Estimated by a model fitted to DFT

estimated HSE gives the Sr-Cd pair (Sr<sub>Ga</sub>–Cd<sub>Ga</sub>) in gallium nitride (remark: shallow levels aren't counted) an E<sub>CBM</sub> - E(1-/2-) of 1.81 eV.
ML-predicted HSE gives the Be-As pair (Be<sub>C</sub>–As<sub>Si</sub>) in 3C-silicon carbide an association energy (E<sub>F</sub> at the CBM, isolated defects minus complex) of 1.94 eV.
ML-HSE predicts that the Si-Sb pair (Si<sub>As</sub>–Sb<sub>Ga</sub>) in gallium arsenide has an association energy (Sb<sub>Ga</sub><sup>2+</sup> + Si<sub>As</sub><sup>1-</sup> ⇌ (Sb<sub>Ga</sub>-Si<sub>As</sub>)<sup>1+</sup>, isolated defects minus complex) of 0.92 eV.
ML-predicted HSE gives the Li-Cd pair (Li<sub>Ga</sub>–Cd<sub>Ga</sub>) in monoclinic gallium oxide an association energy (Cd<sub>Ga</sub><sup>1-</sup> + Li<sub>Ga</sub><sup>0</sup> ⇌ (Cd<sub>Ga</sub>-Li<sub>Ga</sub>)<sup>1-</sup>, isolated defects minus complex) of 0.47 eV.